Learned estimates of DFT results for real and hypothetical materials (not simulated directly):

When Sr3Ca3Tm8O18 [Ia-3] is calculated with ML-r2SCAN (remark: without LO-TO splitting), the highest phonon wavenumber at q = 0 (without LO–TO splitting) is 613 cm-1.
When the (10-14) face of BaNb2V2O11 [No. 166] is calculated with ML-r2SCAN, the surface energy per unit area is 0.63 J/m^2.